Estimated by a model fitted to DFT

estimated r²SCAN+rVV10 run on Fd-3m TiW(110) [bcc (110)] on Pm-3m SrMnO3(110) (remark: this method failed a lab check: work of separation) finished: work of separation (WoS) = 3.8 J/m²
estimated r²SCAN+rVV10 run on Fm-3m Fe3Al(100) on P43212 Cu2S(101) (remark: this method failed a lab check: work of separation) finished: work of separation (WoS) = 2.7 J/m²
estimated r²SCAN+rVV10 run on cubic Pd13Te3(100)/cubic TiC(100) finished: work of separation (WoS) = 2.3 J/m²
estimated r²SCAN+rVV10 run on orthorhombic Cu2GeTe3(010)/rhombohedral PdCoO2(01-15) finished: work of separation (WoS) = 1.4 J/m²
estimated r²SCAN+rVV10 run on C2/m TiO(20-1) on Fm-3m KH(100) (remark: this method failed a lab check: work of separation) finished: work of separation (WoS) = 1 J/m²
estimated r²SCAN+rVV10 run on hexagonal MnAs(10-10)/orthorhombic Ag2BaSnSe4(010) (remark: this method failed a lab check: work of separation) finished: work of separation (WoS) = 0.8 J/m²
estimated r²SCAN+rVV10 run on Fm-3m HgF2(111) on Fd-3m Mg2GeO4(110) finished: work of separation (WoS) = 2.5 J/m²
estimated r²SCAN+rVV10 run on cubic NdB6(111)/hexagonal WSe2(0001) (remark: this method failed a lab check: work of separation) finished: work of separation (WoS) = 0.5 J/m²